# Values estimated by a neural network for possibly hypothetical materials (not simulated directly)

When (Ca,Ta)O_x-inserted amorphous SiO₂/HfO₂ (inserted cations: 50% Ca, 50% Ta) is calculated with ML-DFT (r2SCAN) (remark: a learned potential made the glass; this method failed a lab check; the HfO2 is largely crystalline), the threshold shift is -0.472 V.

When C₁₈H₁₈N₂Ca₆ (R-3m) is calculated with ML-r²SCAN+rVV10, the hole mass is 2.18 m_e.

We ran ML-r²SCAN with HSE06 band edges on nitrogen at the oxygen position (N_O) in Ca₂YTaO₆ (I4/m) (remark: further charges may be stable) and found that its transition level above valence band (0/-1) is 2.00 eV.

We ran ML-r²SCAN+rVV10 on H₃₀C₂₃N₄O₆ (F-43m) and found that its predicted band gap is 3.09 eV.

We ran ML-r²SCAN+rVV10 on RbAg₂TaS₄ (Ama2) and found that its bulk modulus is 20.6 GPa.

When Ga₂AsSb(110) with a PdCoO₂ overlayer is calculated with ML-DFT (r2SCAN), the interface energy is -1.79 J/m².

We ran ML-r²SCAN+rVV10 on YAuS₃ (R3m) (temperature: 300 K) and found that its isotopically pure lattice thermal conductivity is 5.3 W/(m K).

When melt-quenched amorphous Si₀.₉₅Al₀.₀₅O₁.₇₇₅N₀.₁₃₄ is calculated with ML-DFT (r2SCAN) (remark: a learned potential made the glass), the predicted gap with tail states is 4.48 eV.

When the ordered Sr₀.₅Ca₀.₅Ag(001) surface (Pmma) is calculated with an ML model of the study of adsorption in HSE06+D4 (starting from r²SCAN's structures), the adsorption energy of H2O by HSE06+D4 is -0.81 eV.

We ran ML-DFT (r2SCAN) on Y₅ScAl₆ (Immm) and found that its formation energy is -0.44 eV/atom.

We ran ML-r²SCAN+D4 on La₂MgAg₃Pd₁₇ (I4mm) and found that its bulk modulus is 142 GPa.

We ran ML-r²SCAN+D3 on melt-quenched amorphous In₁₃Ge₂₁Te₃₅Se₃₁ (remark: a learned potential made the glass) and found that its predicted gap without tail states is 1.21 eV.

When GdMoN₃ (Aem2) is calculated with ML-DFT (r2SCAN), the electronic permittivity is 8.3.

When melt-quenched amorphous 85.1TeO₂·10.3Y₂O₃·4.6Al₂O₃ is calculated with ML-r²SCAN+rVV10 (remark: a learned potential made the glass), the formation energy is -1.68 eV/atom.

When CsRbThCl₆ (P-31c) is calculated with ML-r²SCAN+rVV10 and PBEsol+U, the static dielectric constant is 5.72.

We ran ML-r²SCAN with hybrid band edges on GaSb with an a-Ti₀.₉Zr₀.₁O₂ overlayer (remark: a learned potential made the glass; this method failed a lab check) and found that its electron barrier is 0.79 eV.

We ran ML-r²SCAN with HSE06 band edges on terbium on the titanium site in BaMg<sub>3</sub>TiN<sub>4</sub> (#8) (remark: further charges may be stable; 4f levels left out) and found that its transition level above valence band (0/-1) is 0.68 eV.

We ran ML-DFT (r2SCAN) on PtSi on amorphous HfO2 (remark: a learned potential made the glass; this method failed a lab check) and found that its effective work function is 4.15 eV.

When the ordered InSn₀.₅Ge₀.₅Te₂(100) surface (P2/m) is calculated with ML-DFT (r2SCAN), the work function is 4.38 eV.

We ran ML-r²SCAN with HSE06 band edges on bismuth at the tin position (Bi_Sn) in kesterite Cu₂ZnSnS₄ (remark: further charges may be stable) and found that its transition level above valence band (+1/0) is 0.49 eV.

We ran ML-DFT (r2SCAN) on a LuPt gate on a-HfO₂ (remark: a learned potential made the glass) and found that its unrelaxed work of separation is 2.96 J/m².

When InGaP₂(001) with a Zr₃Si₂ overlayer is calculated with ML-r²SCAN with HSE06 band edges (remark: this method failed a lab check), the electron barrier is 0.78 eV.

We ran ML-DFT (r2SCAN) on SrRuO3(O2) (P21/m) and found that its static dielectric constant is 10.9.

We ran ML-r²SCAN with HSE06 band edges on Mg2Y on Ge(110) (remark: this method failed a lab check) and found that its electron barrier is 0.53 eV.

We ran ML-DFT (r2SCAN) on Ni3ZnAl4 (Pm) and found that its plasma energy in r2SCAN is 5.56 eV.

We ran ML-r²SCAN+rVV10 with HSE06 band edges on zircon-type HfSiO₄(110) covered by fcc Cu(100) (remark: this method failed a lab check) and found that its electron barrier is 2.30 eV.

When a-Fe₄₄Zr₃₀Ga₂₆ is calculated with ML-DFT (r2SCAN) (remark: a learned potential made the glass; the modulus is about 15% above a fully relaxed glass's), the Young's modulus is 104 GPa.

We ran ML-DFT (r2SCAN) on La₂EuS₄ (I-42d) (temperature: 300 K) and found that its isotopically pure lattice thermal conductivity is 2.00 W/(m K).

We ran ML-r²SCAN with HSE06 band edges on Cr on Cd's site in Na6CdCl8 (Fm-3m) (remark: further charges may be stable) and found that its transition level above valence band (0/-1) is 5.06 eV.

When the (011) surface of PdRhTe (Pnma) is calculated with ML-r²SCAN+rVV10, the work function is 4.72 eV.

When the Al_In–In_Al double antisite in Al₈InBN₁₀ (R-3) (charge: 0) is calculated with ML-DFT (r2SCAN), the energy to exchange two nearby atoms is -0.66 eV.

When ZrMnIr (Imma) is calculated with ML-DFT (r2SCAN), the plasma frequency is 3.13 eV.